- Sn₀.₆₃Ti₀.₃₂Ga₀.₀₅O₁.₉₇₅ glass: ML-r²SCAN (remark: a learned potential made the glass) static dielectric constant 17
- P-43m Cu₃NbSe₄(110) grown on P2₁2₁2₁ KAs(001): ML-r²SCAN+rVV10 (remark: this method failed a lab check) work of separation 0.7 J/m²
- rhombohedral Sr₃KO₆ (strontium potassium oxide) (R-3), T/K = 300: ML-r²SCAN isotopically pure lattice thermal conductivity 2.9 W/(m K)
- Si₀.₃₈Al₀.₃₃P₀.₁₆Ti₀.₁₃O₁.₉₁₅ glass: ML-r²SCAN with HSE06's shift (remark: a learned potential made the glass; this method failed a lab check) estimated Tauc gap 4.5 eV
- Ta4TiMnMo2 (Pmma): ML-r²SCAN plasma frequency 4.4 eV
- triclinic SrMoN₃ (strontium molybdenum nitride) (P1), (0 0 1) surface plane: ML-r²SCAN+rVV10 surface energy 1.1 J/m2
- trigonal Y₂Fe₈Co₃Si₄ (yttrium iron cobalt silicide) (P-3m1): ML-r²SCAN phonon-limited resistivity at 300 K 42 μΩ cm
- rhombohedral YFeO₃ (yttrium iron oxide) (R-3c), Mg atom occupying an Y lattice site: ML-PBE0 (remark: further charges may be stable) transition level above valence band (0/-1) 0.6 eV
- Ni(111) on top of CdF₂(111) (fluorite structure): ML-r²SCAN+rVV10 with HSE06 band edges electron barrier 0.5 eV
- HfW gate electrode on amorphous HfSiO₄: ML-r²SCAN (remark: a learned potential made the glass; this method failed a lab check) effective work function 4.0 eV
- triclinic K₂LaTa₂Te₉ (potassium lanthanum tantalum telluride) (P-1): ML-PBEsol phonon-limited resistivity at 300 K 132 μΩ cm
- rhombohedral MnCu₃P₂ (manganese copper phosphide) (R-3m): ML-r²SCAN+rVV10 (remark: without LO-TO splitting) highest zone-center phonon frequency 384 cm-1